Neural-network predictions for real and hypothetical materials.

film of Ti5Sn3 on β-Ga2O3(100) by ML-DFT-r2SCAN -> interface energy -2.45 J/m²
film of ScRh on CdS(10-10) by ML-DFT-r2SCAN -> interface energy -0.32 J/m²
MgRh on Ge(110) by ML-DFT-r2SCAN -> interface energy -0.17 J/m²
film of La5Si3 on H-terminated diamond(111) by ML-DFT-r2SCAN -> interface energy -0.15 J/m²
film of K on BP(110) by ML-DFT-r2SCAN -> interface energy 0.93 J/m²
Ni2In3 on Si(001), with segregated P by ML-DFT-r2SCAN -> interface energy 0.69 J/m²
film of Hf4CuSi4 on InGaP2(110) by ML-DFT-r2SCAN -> interface energy 0.53 J/m²
film of YNi on H-terminated diamond(100) by ML-DFT-r2SCAN -> interface energy 1.20 J/m²
film of Ta3Sn on InAlAs2(001) by ML-DFT-r2SCAN -> interface energy 0.70 J/m²
film of Cr3Ga on β-Ga2O3(-201) by ML-DFT-r2SCAN -> interface energy 1.94 J/m²
film of LaPd5 on F-terminated diamond(100) by ML-DFT-r2SCAN -> interface energy -3.06 J/m²
Li on ZnO(0001) by ML-DFT-r2SCAN -> interface energy -6.66 J/m²
film of RhPb on AlSb(001) by ML-DFT-r2SCAN -> interface energy 0.06 J/m²
film of ZrSi on ZnO(10-10) by ML-DFT-r2SCAN -> interface energy -0.88 J/m²
film of YRh on InGaP2(001) by ML-DFT-r2SCAN -> interface energy -0.68 J/m²
ScNiGa2 on In2AsP(110) by ML-DFT-r2SCAN -> interface energy 0.37 J/m²
film of V3Pd on Ge(111) by ML-DFT-r2SCAN -> interface energy 0.33 J/m²
NbC on ZnSe(001) by ML-DFT-r2SCAN -> interface energy 0.56 J/m²
Y5Si3 on β-Ga2O3(100) by ML-DFT-r2SCAN -> interface energy -4.22 J/m²
film of Hf2Ga on β-Ga2O3(001) by ML-DFT-r2SCAN -> interface energy -2.37 J/m²
YB12 on ZnTe(110) by ML-DFT-r2SCAN -> interface energy 1.72 J/m²
ScB2 on 3C-SiC(001) by ML-DFT-r2SCAN -> interface energy 2.34 J/m²
film of NiAs2 on BAs(110) by ML-DFT-r2SCAN -> interface energy 1.48 J/m²
film of Gd3Si5 on InGaAs2(110) by ML-DFT-r2SCAN -> interface energy -0.13 J/m²